Surrogate-model predictions

crystal  symmetry  case  functional  remark  result
wurtzite AlN  -  N-Mg pair (N_i–Mg_Al)  surrogate HSE06 hybrid DFT  shallow levels aren't counted  (0/+) defect level above the top of the valence band 1.11 eV
monoclinic ZrO2  P21/c  Cu-P pair (Cu_i–P_O)  estimated HSE06 hybrid DFT  -  binding energy Eb (isolated defects minus complex) for neutral pair from neutral constituents 3.43 eV
cubic BAs  F-43m  Si-Ga pair (Si_As–Ga_As)  ML-estimated HSE06 hybrid DFT  -  binding energy Eb (isolated defects minus complex) for (Ga_As–Si_As)^{0} from Ga_As^{0} + Si_As^{-} + h⁺ 0.12 eV
zinc-blende SiGe  -  Li-vacancy pair (Li_i–Va_Si), ordered alloy structure  surrogate HSE06 hybrid DFT  shallow levels aren't counted  (-/0) defect level above the top of the valence band 0.38 eV
zinc-blende ZnS  F-43m  Cl on S's site next to In on Zn's site  ML-predicted HSE06 hybrid DFT  -  binding energy Eb (isolated defects minus complex) for (Cl_S–In_Zn)^{2+} from Cl_S^{+} + In_Zn^{+} -0.51 eV
fluorite CaF2  -  S-S pair (S_F–S_F)  ML-estimated HSE06 hybrid DFT  -  binding energy Eb (isolated defects minus complex) for (S_F–S_F)^{3+} from S_F^{+} + S_F^{2+} 2.65 eV
diamond cubic Si  -  Ni-Cr pair (Ni_i–Cr_i)  surrogate HSE06 hybrid DFT  -  binding energy Eb (isolated defects minus complex) for (Cr_i–Ni_i)^{0} from Cr_i^{0} + Ni_i^{0} 0.3 eV
HfZrO4  Pc  Mg on Hf's site next to interstitial O, an ordered alloy  surrogate HSE06 hybrid DFT  -  binding energy Eb (isolated defects minus complex) for (Mg_Hf–O_i)^{+} from Mg_Hf^{-} + O_i^{2+} 1.67 eV
polar orthorhombic HfO2  Pca21  Fe-Ti pair (Fe_i–Ti_Hf)  surrogate HSE06 hybrid DFT  shallow levels aren't counted  (2-/-) defect level above the top of the valence band 5.07 eV
cubic diamond (C)  -  Co-Sn pair (Co_i–Sn_C)  ML-HSE06 hybrid DFT  -  binding energy Eb (isolated defects minus complex) for (Sn_C–Co_i)^{+} from Sn_C^{0} + Co_i^{+} -0.07 eV
2H-WSe2  P63/mmc  Fe on W's site next to Sn on W's site  surrogate HSE06 hybrid DFT  shallow levels aren't counted  (2-/-) defect level below the bottom of the conduction band 0.67 eV
BN  F-43m  Sb on B's site next to interstitial H  surrogate HSE06 hybrid DFT  -  binding energy Eb (isolated defects minus complex) for (Sb_B–H_i)^{-} from Sb_B^{0} + H_i^{-} 1.36 eV
ZnSe  F-43m  Ga diffusing interstitially, zinc-blende, +1 charge state  ML-predicted r2SCAN meta-GGA  -  migration barrier 0.95 eV
β-Si3N4  -  vacancy-Sc pair (Va_N–Sc_Si)  ML-estimated HSE06 hybrid DFT  -  binding energy Eb (isolated defects minus complex) for neutral pair from neutral constituents 4.42 eV
SnO  P4/nmm  Cu diffusing interstitially, tetragonal, +2 charge state  ML-predicted r2SCAN meta-GGA  -  migration barrier 0.64 eV
Al2O3  R-3c  diffusion of the Fe_Al-Va_Al complex, corundum, -4 charge state  surrogate HSE06 hybrid DFT  -  migration barrier 2.41 eV
hexagonal La2O3  -  N-Mg pair (N_i–Mg_La)  ML-HSE06 hybrid DFT  -  binding energy Eb (isolated defects minus complex) for neutral pair from neutral constituents 2.53 eV
4H-SiC  P63mc  Fe-P pair (Fe_i–P_Si)  surrogate HSE06 hybrid DFT  shallow levels aren't counted  (0/+) defect level above the top of the valence band 3.08 eV
zinc-blende GaAs  -  Fe-vacancy pair (Fe_i–Va_As)  ML-estimated HSE06 hybrid DFT  -  binding energy Eb (isolated defects minus complex) for Fermi energy at the valence band edge 0.41 eV
β-Ga2O3  C2/m  P-Li pair (P_O–Li_Ga)  ML-HSE06 hybrid DFT  shallow levels aren't counted  (3+/5+) defect level above the top of the valence band 1.69 eV
wurtzite GaN  P63mc  interstitial Li next to interstitial Na  surrogate HSE06 hybrid DFT  -  binding energy Eb (isolated defects minus complex) for neutral pair from neutral constituents -0.29 eV
diamond-cubic Ge  Fd-3m  single vacancy complexed with substitutional vanadium  surrogate HSE06 hybrid DFT  -  binding energy Eb (isolated defects minus complex) for (vanadium_Ge–Va_Ge)^{2-} from vanadium_Ge^{-} + Va_Ge^{-} 1.54 eV
tetragonal SrTiO3  I4/mcm  W-As pair (W_Sr–As_O)  estimated HSE06 hybrid DFT  -  binding energy Eb (isolated defects minus complex) for (As_O–W_Sr)^{5+} from As_O^{+} + W_Sr^{4+} 0.76 eV
zinc-blende CdTe  F-43m  Te-Be pair (Te_i–Be_i)  ML-predicted HSE06 hybrid DFT  -  binding energy Eb (isolated defects minus complex) for neutral pair from neutral constituents 0.64 eV
GeO2  P42/mnm  diffusion of the S_O-Va_O complex, rutile, neutral  estimated r2SCAN meta-GGA  -  migration barrier 3.73 eV
rhombohedral LaAlO3  R-3c  Si-Ag pair (Si_Al–Ag_Al)  surrogate HSE06 hybrid DFT  shallow levels aren't counted  (+/2+) defect level below the bottom of the conduction band 5.11 eV
rutile SnO2  -  Zn-B pair (Zn_Sn–B_Sn)  ML-predicted HSE06 hybrid DFT  -  binding energy Eb (isolated defects minus complex) for (B_Sn–Zn_Sn)^{2-} from B_Sn^{-} + Zn_Sn^{-} 0.42 eV
cubic Sc2O3  Ia-3  F-La pair (F_i–La_Sc)  ML-estimated HSE06 hybrid DFT  shallow levels aren't counted  (0/+) defect level above the top of the valence band 1.02 eV
Y2O3  Ia-3  As diffusing interstitially, bixbyite, +5 charge state  estimated r2SCAN meta-GGA  -  migration barrier 2.19 eV
CoSi2  Fm-3m  diffusion of the Be_Co-Va_Co complex, fluorite-type  surrogate r2SCAN meta-GGA  -  migration barrier 2.55 eV
anatase TiO2  I41/amd  Mo-Cl pair (Mo_Ti–Cl_O)  surrogate HSE06 hybrid DFT  shallow levels aren't counted  (5+/6+) defect level above the top of the valence band 0.35 eV
MgO  Fm-3m  Al diffusing interstitially, rock-salt, -1 charge state  ML-estimated r2SCAN meta-GGA  -  migration barrier 1.19 eV